Task: estimate the ML-HSE06 result for Ga3ONSe2(010) surface (C2/m) (from the bulk band edges).
Answer: ionization energy 6.35 eV

Task: estimate the ML-r²SCAN+rVV10 result for Sn0.09Se0.82S0.09 glass (remark: a learned potential made the glass).
Answer: Young's modulus 12.5 GPa

Q: What does ML-r2SCAN give for LuCu2Tl(111) surface (Pbam)?
A: The r2SCAN-calculated adsorption energy E_ads for CH3 is 0.16 eV.

Task: estimate the ML model of the study of adsorption in HSE06 (starting from r²SCAN+rVV10's structures) result for ZrSiAs(011) surface (Pnma).
Answer: E_ads of CH3 (HSE06) 0.02 eV